Task: estimate the ML-r2SCAN+rVV10 result for amorphous Al47B47Zr6 oxide (remark: a learned potential made the glass).
Answer: elastic modulus 93 GPa

Q: What does an ML model of a learned potential give for amorphous Zn oxynitride with 27% N?
A: The density is 4.22 g/cm3.

Q: What does ML-r²SCAN give for Mg-Al-O-N glass (cation ratio Mg:Al = 52:48, N/(N+O) = 0.4) (remark: a learned potential made the glass)?
A: The predicted band gap including tail states is 2.43 eV.

Q: What does ML-r2SCAN+rVV10 give for Pb (111)/1L PbI₂?
A: The unrelaxed W_sep is 0.25 J/m^2.

Task: estimate the ML-HSE06 with spin–orbit coupling result for the AlₓGa₁₋ₓP (x = 0.75)/In₀.₃₁₂₅Al₀.₁₈₇₅Ga₀.₅As₀.₅Sb₀.₅ interface, (001) orientation, at the in-plane lattice constant of In₀.₆₈₇₅Ga₀.₃₁₂₅As (remark: this method failed a lab check).
Answer: valence-band offset (Al₀.₇₅Ga₀.₂₅P minus In₀.₃₁₂₅Al₀.₁₈₇₅Ga₀.₅As₀.₅Sb₀.₅) -0.76 eV

Q: What does ML-r²SCAN give for Zr₀.₄₈Pb₀.₃₈Al₀.₁₄Ox glass (remark: a learned potential made the glass)?
A: The DC dielectric constant is 20.7.

Task: estimate the ML-r2SCAN+rVV10 with HSE06 band edges result for a Fm-3m PbSe (100)/P6₃/mmc Na₃P (0001) stack, fit 2.
Answer: valence-band offset (PbSe minus Na₃P) 0.14 eV

Task: estimate the ML-HSE result for monoclinic K₄Na₆Li₁₀Hf₅S₁₂O₈ [P2₁/c].
Answer: predicted band gap 3.67 eV

Q: What does ML-r2SCAN+D3 give for Ga–Sb–Te–S glass (28 at.% Ga, 6 at.% Sb, 41 at.% Te and 25 at.% S) (remark: a learned potential made the glass)?
A: The predicted E_gap (excl. tail states) is 1.29 eV.

Q: What does ML-r²SCAN give for tetragonal Y₄Ga₁₄Sb₃₁O₈ [I4/mmm]?
A: The Drude plasma frequency calculated with r2SCAN is 1.79 eV.

Task: estimate the ML-r²SCAN result for Rh₃Cr on a-ZrO₂, with 4.5 O/nm² at the interface (remark: a learned potential made the glass; this method failed a lab check).
Answer: WF_eff 5.00 eV

Task: estimate the ML-r²SCAN result for Pt2TiGe [Cmcm].
Answer: bare plasma frequency ωpl 3.34 eV

Q: What does ML-HSE give for N at the Se position (N_Se) in rhombohedral Sb₂TeSe₂ [R3m] (remark: further charges may be stable)?
A: The transition level ε(0/−1) measured from the VBM is 0.00 eV.

Task: estimate the ML-r2SCAN+rVV10 result for Sr3RhSn3 [C2/m].
Answer: modulus of elasticity in shear 25.0 GPa

Task: estimate the ML-r2SCAN+rVV10 result for the (021) surface plane of orthorhombic CsCuZrTe₃ [Cmcm].
Answer: γ_surf 0.40 J/m^2

Task: estimate the ML-r2SCAN on a learned potential's paths result for Sb migration by the vacancy mechanism in Na4CrSbO6 [C2] (path: the easiest).
Answer: diffusion barrier 2.50 eV

Task: estimate the ML-r²SCAN result for orthorhombic HfZr₃P₂Ru₆ [Pma2].
Answer: predicted band gap 0.00 eV

Task: estimate the ML-DD-RSH-CAM with spin-orbit coupling result for Ac2Hg3O6 [C2/m].
Answer: predicted band gap 4.69 eV

Task: estimate the ML-r2SCAN+U result for cubic Cu₂CdO₄ [Fd-3m].
Answer: modulus of elasticity in shear 43.8 GPa

Task: estimate the ML-r2SCAN with hybrid band edges result for the a-Zr₀.₇Sr₀.₃O₁.₇/Si interface (remark: a learned potential made the glass; this method failed a lab check).
Answer: conduction-edge offset (barrier for electrons) 1.44 eV

Task: estimate the ML-HSE result for rhombohedral Y₁₆Hf₁₅TiO₅₆ [R-3m].
Answer: predicted band gap 4.49 eV

Task: estimate the ML-r²SCAN result for the (01-12) surface plane of rhombohedral Li₇MnGa₄Ag₄ [R-3].
Answer: E_vac − EF 3.32 eV

Task: estimate the ML-HSEsol result for rhombohedral ordered SrTe₀.₂₅S₀.₇₅ [R-3m].
Answer: predicted band gap 2.18 eV

Task: estimate the ML-r2SCAN+U result for the (11-1) surface of CrFe(BO3)2 [P-1].
Answer: γ_surf 0.98 J/m^2